# Neural-network predictions for known or invented materials (not calculations)

With ML-r2SCAN, we obtain for Pt5Pd6Ga in Immm a ρ_0λ product of 9.5 ×10⁻¹⁶ Ω m².
Calculations on Sc3Zn7Ga4 in C2/m with ML-r2SCAN yield a ρ_0λ product of 21.2 ×10⁻¹⁶ Ω m².
Calculations on SrIr2ZnGa2 in P-3m1 with ML-r2SCAN yield a ρ_0λ product of 18.5 ×10⁻¹⁶ Ω m².
With ML-r2SCAN, we obtain for Co5Cu in Pmmn a ρ_0λ product of 8.1 ×10⁻¹⁶ Ω m².
With ML-r2SCAN, we obtain for Fe2CoNi2Pt in Cmmm a ρ_0λ product of 10.7 ×10⁻¹⁶ Ω m².
Calculations on Y3Hf2Ge3 in P63/mcm with ML-r2SCAN yield a ρ_0λ product of 28.7 ×10⁻¹⁶ Ω m².
Calculations on VNi12Ge3 in P4/mmm with ML-r2SCAN yield a ρ_0λ product of 33.6 ×10⁻¹⁶ Ω m².
With ML-r2SCAN, we obtain for Pd14ZnAl in P4/mmm a ρ_0λ product of 9.1 ×10⁻¹⁶ Ω m².
With ML-r2SCAN, we obtain for Ag8Si2Te in C2/m a ρ_0λ product of 20.2 ×10⁻¹⁶ Ω m².
With ML-r2SCAN, we obtain for Hf4Mn3Fe12Ge8 in P-43m a ρ_0λ product of 34.5 ×10⁻¹⁶ Ω m².
Calculations on Zr2RuGe2 in P4mm with ML-r2SCAN yield a ρ_0λ product of 25.1 ×10⁻¹⁶ Ω m².
With ML-r2SCAN, we obtain for Sr2AgSi7 in P4mm a ρ_0λ product of 20.5 ×10⁻¹⁶ Ω m².
With ML-r2SCAN, we obtain for Pu4Ga9Ni3 in Pm-3m a ρ_0λ product of 34.3 ×10⁻¹⁶ Ω m².
With ML-r2SCAN, we obtain for Y5Zr15AgAu3 in I4/mmm a ρ_0λ product of 22.2 ×10⁻¹⁶ Ω m².
Calculations on ScIr5Zn4 in P4/mmm with ML-r2SCAN yield a ρ_0λ product of 9.1 ×10⁻¹⁶ Ω m².
Calculations on Ba2GaZn4Sn3 in P-4m2 with ML-r2SCAN yield a ρ_0λ product of 23.9 ×10⁻¹⁶ Ω m².